- Hf4S8Sc (space group R-3m): ML-r2SCAN meta-GGA A^U 0.6
- BBeDyRu (space group P212121): ML-r2SCAN meta-GGA A^U 0.4
- AsN3Sc4 (space group P63/mmc): ML-r2SCAN meta-GGA A^U 0.05
- AsCe2GeS2 (space group P-4m2): ML-r2SCAN meta-GGA A^U 0.5
- Ba6P3Sr4W7Zn (space group I-4m2): ML-r2SCAN meta-GGA A^U 1.4
- Ba9La2Ca (space group P4/mmm): ML-r2SCAN meta-GGA A^U 1.7
- Co2CuPd6 (space group Fmmm): ML-r2SCAN meta-GGA A^U 1.4
- Hf4TaC5 (space group I4/m): ML-r2SCAN meta-GGA A^U 0.017
- AuGe2Y (space group P63/mmc): ML-r2SCAN meta-GGA A^U 0.7
- Cu2GaO7PrSr2 (space group Ima2): ML-r2SCAN meta-GGA A^U 0.18
- Au3Co (space group R-3c): ML-r2SCAN meta-GGA A^U 0.9
- F4MnNi (space group Pnc2): ML-r2SCAN+U A^U 1.3
- BF5Na (space group P4/n): ML-r2SCAN meta-GGA A^U 3
- K2La5Sc5Te16 (space group C2/c): ML-r2SCAN+rVV10 A^U 1.2
- O2Zn2Sb3 (space group C2/m): ML-r2SCAN+rVV10 A^U 4
- O4TiW (space group I41/amd): ML-r2SCAN+U A^U 1.0